Neural-network predictions for known or invented materials (not calculations)

Q: What does ML-r²SCAN give for CaNd2In2O7 (P42/mnm)?
A: The vibrational free energy (200 K) is 40.3 meV/atom.

Task: estimate the ML-r²SCAN result for IrMg<sub>3</sub> (Cmcm).
Answer: states at Fermi level with spin-orbit coupling 0.362 per eV per atom